Task: estimate the ML-r2SCAN+rVV10 result for melt-quenched amorphous S94Si6 (remark: a learned potential made the glass).
Answer: formation energy -0.1 eV/atom

Task: estimate the ML-r2SCAN+rVV10 result for melt-quenched amorphous ZrO2-TiO2-SrO (molar ratio 47:30:23) (remark: a learned potential made the glass).
Answer: formation energy -3.5 eV/atom

Q: What does ML-r2SCAN+rVV10 give for melt-quenched amorphous HfO2-SiO2-Al2O3-SrO (molar ratio 69.1:14.9:6.4:9.6) (remark: a learned potential made the glass)?
A: The formation energy is -3.5 eV/atom.

Q: What does ML-r2SCAN+rVV10 give for melt-quenched amorphous Bi77N12H7C4 (mass density 2.537 g cm⁻³) (remark: a learned potential made the glass)?
A: The formation energy is 0.2 eV/atom.

Task: estimate the ML-r2SCAN+rVV10 result for melt-quenched amorphous BaO-ZrO2-ZnO (molar ratio 56:35:9) (remark: a learned potential made the glass).
Answer: formation energy -3.2 eV/atom

Q: What does ML-DFT (r2SCAN) give for a-Zr59Ti23Ta11Si7 (remark: a learned potential made the glass)?
A: The formation energy is 0.0 eV/atom.

Q: What does ML-r2SCAN+rVV10 give for amorphous Ca61Al39 oxide (remark: a learned potential made the glass)?
A: The formation energy is -3.2 eV/atom.

Q: What does ML-r2SCAN+rVV10 give for melt-quenched amorphous In2O3-WO3-GeO2 (molar ratio 30.7:35.3:34) (remark: a learned potential made the glass)?
A: The formation energy is -1.9 eV/atom.

Q: What does ML-r2SCAN+rVV10 give for amorphous Al55Fe29P16 oxide (remark: a learned potential made the glass)?
A: The formation energy is -2.8 eV/atom.

Task: estimate the ML-DFT (r2SCAN) result for a-Fe39P29Co26Ta6 (remark: a learned potential made the glass).
Answer: formation energy -0.2 eV/atom

Q: What does ML-r2SCAN+rVV10 give for melt-quenched amorphous La2O3-Ga2O3-Ta2O5 (molar ratio 47:33:20) (remark: a learned potential made the glass)?
A: The formation energy is -3.1 eV/atom.

Task: estimate the ML-r2SCAN+rVV10 result for amorphous Ag10Te90 (remark: a learned potential made the glass).
Answer: formation energy 0.1 eV/atom

Q: What does ML-r2SCAN+rVV10 give for melt-quenched amorphous Te74As16Ge8Ti2 (remark: a learned potential made the glass)?
A: The formation energy is 0.1 eV/atom.

Task: estimate the ML-r2SCAN+rVV10 result for melt-quenched amorphous K2O-Ta2O5-P2O5 (molar ratio 49:40:11) (remark: a learned potential made the glass).
Answer: formation energy -2.7 eV/atom

Task: estimate the ML-r2SCAN+rVV10 result for melt-quenched amorphous Ta2O5-HfO2-ZnO (molar ratio 80.2:12.6:7.2) (remark: a learned potential made the glass).
Answer: formation energy -3.0 eV/atom

Task: estimate the ML-r2SCAN+rVV10 result for amorphous As38Sb9Ti26Se27 (remark: a learned potential made the glass).
Answer: formation energy -0.5 eV/atom